Estimates for ideal, clean interfaces

AuZn(111) deposited on Ti₆O(0001) by ML-r²SCAN+rVV10 => ideal work of separation 3.56 J/m²
Fd-3m LaRu2(100) on Cmcm NaAlF4(010) by ML-r²SCAN+rVV10 (remark: this method failed a lab check: work of separation) => ideal work of separation 0.67 J/m²
Ti₂GaN(0001) deposited on SrPd₅(0001) by ML-r²SCAN+rVV10 => ideal work of separation 5.37 J/m²
TiAl₃(112) deposited on NbP(001) by ML-r²SCAN+rVV10 => ideal work of separation 4.05 J/m²
TaN(101̄0) [P6̄m2] deposited on SnO₂(101) by ML-r²SCAN+rVV10 (remark: this method failed a lab check: work of separation) => ideal work of separation 1.55 J/m²
LiBr(110) deposited on TlBr(110) by ML-r²SCAN+rVV10 => ideal work of separation 0.58 J/m²
AgLaOS(001) deposited on CoAsS(010) by ML-r²SCAN+rVV10 => ideal work of separation 1.15 J/m²
Cmcm ScGe2(021) on I4/mmm Pt2Si(112) by ML-r²SCAN+rVV10 => ideal work of separation 2.4 J/m²
ZnTe(110) deposited on Cu₃VS₄(110) by ML-r²SCAN+rVV10 => ideal work of separation 0.64 J/m²
Sb₂Te(0001) deposited on CuAu₃(111) by ML-r²SCAN+rVV10 => ideal work of separation 1.09 J/m²
TaIr₃(100) deposited on orthorhombic BaTiO₃(100) by ML-r²SCAN+rVV10 (remark: this method failed a lab check: work of separation) => ideal work of separation 3.77 J/m²
IrGe₄(0001) deposited on Cu₂MgSiSe₄(110) by ML-r²SCAN+rVV10 (remark: this method failed a lab check: work of separation) => ideal work of separation 0.83 J/m²
Pr₂O₂S(0001) deposited on InS(101) by ML-r²SCAN+rVV10 => ideal work of separation 0.7 J/m²
Ti₂O₃(0001) deposited on LaN(100) by ML-r²SCAN+rVV10 (remark: this method failed a lab check: work of separation) => ideal work of separation 2.23 J/m²
PdCoO₂(011̄2) deposited on AgScSe₂(101̄0) by ML-r²SCAN+rVV10 (remark: this method failed a lab check: work of separation) => ideal work of separation 1.22 J/m²
Sc₂C(0001) deposited on LaSn₃(100) by ML-r²SCAN+rVV10 => ideal work of separation 2.55 J/m²
Pm-3n Nb3Ge(111) on Pm-3n W(111) by ML-r²SCAN+rVV10 => ideal work of separation 6.16 J/m²
SnSe₂(0001) deposited on Lu₂Si₂O₇(010) by ML-r²SCAN+rVV10 => ideal work of separation 0.47 J/m²
SrCl₂(111) deposited on Ba₂SnO₄(001) by ML-r²SCAN+rVV10 => ideal work of separation 0.29 J/m²
RuO₂(110) deposited on ScNiSb(100) by ML-r²SCAN+rVV10 (remark: this method failed a lab check: work of separation) => ideal work of separation 2.71 J/m²
P63/mmc BN(0001) on P-4m2 InGaSb2(001) [zincblende (100)] by ML-r²SCAN+rVV10 => ideal work of separation 0.3 J/m²
Ac(111) deposited on Ba₂ZnN₂(101) by ML-r²SCAN+rVV10 (remark: this method failed a lab check: work of separation) => ideal work of separation 1.19 J/m²
RbLuSe₂(0001) deposited on AgGaSe₂(101) by ML-r²SCAN+rVV10 => ideal work of separation 0.32 J/m²
Al(100) deposited on Bi₂O₂S(011) by ML-r²SCAN+rVV10 (remark: this method failed a lab check: work of separation) => ideal work of separation 1.07 J/m²